Estimates for ideal, clean interfaces

Task: estimate the ML-estimated r2SCAN+rVV10 result for cubic HfN (100) on SiO2 (110) (I-42d) (remark: this method failed a lab check: work of separation).
Answer: W_sep 1.75 J/m²

Task: estimate the ML-estimated r2SCAN+rVV10 result for hexagonal Zn (10-10) on rhombohedral CaMgC2O6 (10-14) (remark: this method failed a lab check: work of separation).
Answer: W_sep 0.43 J/m²

Task: estimate the ML-estimated r2SCAN+rVV10 result for P213 CoSi(111) on Pm-3n Cr3Si(100).
Answer: W_sep 4.38 J/m²

Q: What does ML-estimated r2SCAN+rVV10 give for rhombohedral Ga2O3 (01-12) on tetragonal ScPO4 (110)?
A: The W_sep is 0.99 J/m².

Q: What does ML-estimated r2SCAN+rVV10 give for cubic SrF2 (110) on tetragonal K2MgH4 (001)?
A: The W_sep is 0.57 J/m².

Task: estimate the ML-estimated r2SCAN+rVV10 result for P63/mmc Sr(10-11) on Fm-3m NiO(100) (remark: this method failed a lab check: work of separation).
Answer: W_sep 0.72 J/m²

Q: What does ML-estimated r2SCAN+rVV10 give for I41md NbAs(001) on Pm-3n V3Ge(100)?
A: The W_sep is 5.29 J/m².

Task: estimate the ML-estimated r2SCAN+rVV10 result for tetragonal BiOBr (001) on spinel MgIn2S4 (100).
Answer: W_sep 0.18 J/m²

Task: estimate the ML-estimated r2SCAN+rVV10 result for orthorhombic ScSi (111) on cubic FeNi3 (100).
Answer: W_sep 3.76 J/m²

Task: estimate the ML-estimated r2SCAN+rVV10 result for Pbam Y4C5(010) on Pnnm FeP2(010) (remark: this method failed a lab check: work of separation).
Answer: W_sep 1.96 J/m²

Task: estimate the ML-estimated r2SCAN+rVV10 result for pyrite CoS2 (100) on α-Pt2Si (112).
Answer: W_sep 1.4 J/m²

Q: What does ML-estimated r2SCAN+rVV10 give for Pnma ZrGe(001) on P-4m2 InGaSb2(100) [zincblende (110)] (remark: this method failed a lab check: work of separation)?
A: The W_sep is 1.2 J/m².

Q: What does ML-estimated r2SCAN+rVV10 give for V (110)/Mo-terminated Mo3Si (001) (remark: this method has passed no lab check, and failed one on pairs that react)?
A: The W_sep is 5.16 J/m².

Task: estimate the ML-estimated r2SCAN+rVV10 result for hexagonal TiSe (10-10) on rhombohedral AlF3 (01-12) (remark: this method failed a lab check: work of separation).
Answer: W_sep 0.65 J/m²

Q: What does ML-estimated r2SCAN+rVV10 give for C2/m TaAs2(20-1) on Cmmm CdUO4(010) (remark: this method failed a lab check: work of separation)?
A: The W_sep is 1.24 J/m².

Q: What does ML-estimated r2SCAN+rVV10 give for tetragonal TaAs (103) on body-centered tetragonal In (110)?
A: The W_sep is 1.28 J/m².

Task: estimate the ML-estimated r2SCAN+rVV10 result for I4/mmm In(110) on Fm-3m Pd(100).
Answer: W_sep 3.51 J/m²

Task: estimate the ML-estimated r2SCAN+rVV10 result for B2 HoRh (100) on trigonal CaSb2O6 (11-20) (remark: this method failed a lab check: work of separation).
Answer: W_sep 4.08 J/m²

Task: estimate the ML-estimated r2SCAN+rVV10 result for rhombohedral RbSmSe2 (10-11) on hexagonal LaSeF (10-10).
Answer: W_sep 0.6 J/m²

Q: What does ML-estimated r2SCAN+rVV10 give for hexagonal MgB2 (10-11) on cubic LuNiSb (110) (remark: this method failed a lab check: work of separation)?
A: The W_sep is 1.94 J/m².

Task: estimate the ML-estimated r2SCAN+rVV10 result for P-62m TaN(10-10) on P63/mmc Pt2B(0001).
Answer: W_sep 4.07 J/m²

Task: estimate the ML-estimated r2SCAN+rVV10 result for pyrochlore La2Zr2O7 (110) on cubic ScNiBi (110).
Answer: W_sep 0.82 J/m²

Task: estimate the ML-estimated r2SCAN+rVV10 result for tetragonal Ca4As2O (101) on cubic Li3Sb (111).
Answer: W_sep 1.02 J/m²

Q: What does ML-estimated r2SCAN+rVV10 give for cubic GaAs (110) on tetragonal AlInAs2 (100) [zincblende (110)]?
A: The W_sep is 1.77 J/m².